A fitted model's guesses for known or invented materials (not calculations):

an ML model of a dielectric-dependent hybrid+SOC gives the SrGeSe3/Ba0.5Pb0.5Hf0.75Sn0.25O3 heterojunction, coherently strained to (001)-oriented BaSn0.5Ti0.5O3 (remark: this method failed a lab check) a conduction band step from SrGeSe3 to Ba0.5Pb0.5Hf0.75Sn0.25O3 of 1.44 eV.
an ML model of a dielectric-dependent hybrid+SOC predicts that the β-Al0.5Ga1.5O3/β-AlIn0.5Ga0.5O3 heterojunction, coherently strained to (010)-oriented β-Al0.25Ga1.75O3 (remark: this method failed a lab check) has a conduction band step from β-Al0.5Ga1.5O3 to β-AlIn0.5Ga0.5O3 of -0.49 eV.
an ML model of a dielectric-dependent hybrid+SOC predicts that the K0.5Na0.5Ta0.25Nb0.75O3/Ba0.5Ca0.5SnO3 heterojunction, coherently strained to (001)-oriented PbTiO3 (remark: this method failed a lab check) has a conduction band step from K0.5Na0.5Ta0.25Nb0.75O3 to Ba0.5Ca0.5SnO3 of 0.56 eV.
an ML model of a dielectric-dependent hybrid+SOC predicts that YGa0.25Sc0.75O3/Sr0.5Ca0.5Sn0.5Ti0.5O3 on SrSnO3(001) (remark: this method failed a lab check) has a conduction band step from YGa0.25Sc0.75O3 to Sr0.5Ca0.5Sn0.5Ti0.5O3 of -1.71 eV.